Estimates from a network trained on simulations for known or invented materials:

Task: estimate the ML-DFT-r2SCAN result for the neutral V_Pt defect in Pt5InSi (platinum indium silicide) (P4/mmm, tetragonal) (platinum-rich environment).
Answer: E_form 1.00 eV

Task: estimate the ML-r2SCAN with HSE06 band edges result for interstitial B in SrP2 (P21/c) (in the growth that favours it most) (remark: further charges may be stable).
Answer: formation energy with the Fermi level at midgap 2.57 eV

Task: estimate the ML-DFT-r2SCAN result for YS2 (yttrium sulfide) (P4/nmm, tetragonal).
Answer: heat of formation -1.97 eV atom⁻¹

Task: estimate the ML-DFT-r2SCAN result for the neutral V_O defect in KAg3Th2O6 (potassium silver thorium oxide) (P2_1, monoclinic) (oxygen-rich environment).
Answer: E_form 3.71 eV